These calculated values have been blurred a little, so none is exact.

The value we adopt for the approximate r²SCAN+rVV10 with HSE06 band edges electron barrier of P6/mmm VB2(10-11) on Fddd RuAl2(001) (remark: this method failed a lab check: a barrier's change between two metals on one substrate) is about 0.38 eV.
If approximate r²SCAN with HSE06 band edges is used for YGa2 on InGaAs2(001) (remark: this method failed its lab check), the resulting electron barrier is -0.22 eV.
Approximate r²SCAN+rVV10 with HSE06 band edges predicts the electron barrier for Fe(110) on LiNbO3(11−20) (lithium niobate structure) to be about 0.90 eV.
The electron barrier that approximate r²SCAN with hybrid band edges assigns to the GaSb/BLaO3 interface (remark: a learned potential made the glass; this method failed its lab check) is 3.4 eV.
With the approximate r²SCAN with HSE06 band edges functional, the electron barrier for the 3C-SiC(001)/Sc2Pt interface (remark: this method failed its lab check) works out to 0.00 eV.
Modelling the GaN(10-10)/Zr2Rh interface (remark: this method failed its lab check) with approximate r²SCAN with HSE06 band edges, one finds that the electron barrier is 1.0 eV.
